# Approximate values from a learned model for known or invented materials (not first-principles results)

Within ML-r2SCAN+rVV10, glassy Pb$_{27.9}$Bi$_{13.9}$Hf$_{3.1}$O$_{55.1}$ (remark: a learned potential made the glass) is found to have a material density of 8.29 g cm⁻³. Within ML-r2SCAN with HSE06 band edges, c-BN (110) contacted by Ti$_3$Au (remark: this method failed a lab check) is found to have an n-type SBH of 3.16 eV. Within an ML model of a dielectric-dependent hybrid+SOC, the junction between BaHf$_x$Ti$_{1-x}$O$_3$ (x = 0.75) and KNbO$_3$, strained to NdScO$_3$ (001) (remark: this method failed a lab check) is found to have a conduction band offset ΔE$_c$ (positive if lower in the first layer) of -1.35 eV. Within ML-r2SCAN+U, BaBi$_2$CoO$_5$ in Immm is found to have a shear modulus of elasticity of 35.7 GPa. Within ML-r2SCAN, Mg$_3$TaO$_5$ in P2/c is found to have an effective mass of electrons of 3.1 m_0. Within ML-HSE06, LiVO$_3$ in R3c is found to have an estimated energy gap of 3.81 eV. Within ML-r2SCAN, Hf$_4$Cu$_6$Si$_2$Ir$_3$Pd$_2$ in P3m1 is found to have an estimated energy gap of 0.00 eV. CdBeTe$_2$ in P$\bar{4}$m2 was studied in ML-r2SCAN+rVV10, where its shear modulus of elasticity equals 22.8 GPa. the junction between Si$_{1-x}$Ge$_x$ (x = 0.15625) and Si$_{1-x}$Ge$_x$ (x = 0.5), strained to Ge (001) was studied in ML-HSE06+SOC (remark: this method failed a lab check), where its valence band offset ΔE$_v$ (positive if lower in the second layer) equals -0.16 eV. Within ML-r2SCAN, a stack with a mixed oxide of dysprosium (50%) and carbon (50%) between amorphous SiO$_2$ and amorphous HfO$_2$ at a coverage of 3.6×10¹⁴ cations/cm² (remark: a learned potential made the glass; this method failed a lab check; the HfO2 is largely crystalline) is found to have a threshold voltage shift of -0.380 V. BaLuAuSe3 in Cmcm was studied in ML-HSE06, where its optical permittivity ε$_{opt}$ equals 7.03. glassy Sn$_{20.4}$Hf$_{9.2}$In$_{4.4}$O$_{65.9}$ was studied in ML-r2SCAN+rVV10 (remark: a learned potential made the glass), where its material density equals 7.38 g cm⁻³.